Wherever a method is named below, the value is a machine-learned estimate of what it would give, not a calculation or measurement. Some random noise has been added.

Q: What is the ML-predicted HSE06 binding energy of the complex (neutral defects, > 0 is attractive) for the complex formed by O in an interstitial position and an In monovacancy in zinc-blende InP (F-43m, cubic)? A: 1.2 eV.
For the relaxed work of adhesion for Mo (110) on Nb2O5 (111) (B-type pentoxide type) with F at 6.9 atoms per nm² between them (remark: this method failed a lab check: a work of adhesion's change between two substrates), the ML-predicted r²SCAN+rVV10 value is 1.06 J m-2.
[ML-predicted r²SCAN] The segregation energy (best interface site versus semiconductor bulk, negative values favour pile-up) for a single Hf interstitial at the interface of Re on Si (110) (remark: an idealized interface) is about -2.8 eV.
Based on ML-predicted r²SCAN+rVV10, the relaxed separation energy per unit area for the Sn (100)/ZnAl2O4 (001) (spinel type) boundary decorated with F at 1/3 monolayer coverage (remark: this method failed a lab check: a work of adhesion's change between two substrates) is estimated at 0.9 J m-2.
ML-predicted r²SCAN predicts the best-site segregation energy for Be occupying one Si site at the interface of ScIr on Si (110) (remark: an idealized interface) to be -1.6 eV.
